Surrogate-model predictions

film of PtS(100) on SrIn₂P₂(0001) by ML-r2SCAN+rVV10 → work of interfacial separation 2.18 J/m^2
P63/mmc Mo2GaC(10-12) on Pm-3m HoHg(110) by ML-r2SCAN+rVV10 → work of interfacial separation 2.78 J/m^2
film of KI(110) on trigonal GeO₂(101̄1) by ML-r2SCAN+rVV10 → work of interfacial separation 0.55 J/m^2
film of ZrAl₃(001) on V₃B₄(110) by ML-r2SCAN+rVV10 → work of interfacial separation 3.33 J/m^2
P4/nmm PbBrF(001) on P3121 Te(10-10) by ML-r2SCAN+rVV10 → work of interfacial separation 0.2 J/m^2
film of Fe₃Al₂Si₄(010) on Sr₃SiO(100) by ML-r2SCAN+rVV10 (remark: this method failed a lab check: work of separation) → work of interfacial separation 1.54 J/m^2
film of Mo₂B(001) on FePt(100) by ML-r2SCAN+rVV10 → work of interfacial separation 5.16 J/m^2
baddeleyite-type HfO₂(111)–La(111) interface by ML-r2SCAN+rVV10 (remark: this method failed a lab check: a work of adhesion's change between two substrates) → work of separation (WoS) 1.67 J/m^2
P63/mmc Cr2AlC(10-10) on Fm-3m Ag(100) by ML-r2SCAN+rVV10 → work of interfacial separation 1.58 J/m^2
film of GaSb(110) on PbTi₃O₇(100) by ML-r2SCAN+rVV10 → work of interfacial separation 0.4 J/m^2
film of Ta₅N₆(0001) on Cu₃Au(100) by ML-r2SCAN+rVV10 → work of interfacial separation 2.63 J/m^2
film of Ni(111) on KLaS₂(101̄1) by ML-r2SCAN+rVV10 (remark: this method failed a lab check: work of separation) → work of interfacial separation 1.39 J/m^2
film of LaMg(110) on TiRu(100) by ML-r2SCAN+rVV10 → work of interfacial separation 3.65 J/m^2
film of cubic CdS(110) on ferroelectric orthorhombic ZrO₂(110) by ML-r2SCAN+rVV10 → work of interfacial separation 0.94 J/m^2
film of fcc Co(100) on Sr₄P₂O(001) by ML-r2SCAN+rVV10 (remark: this method failed a lab check: work of separation) → work of interfacial separation 1.46 J/m^2
film of Rb₂HgO₂(001) on Sr₃Ti₂O₇(001) by ML-r2SCAN+rVV10 → work of interfacial separation 0.66 J/m^2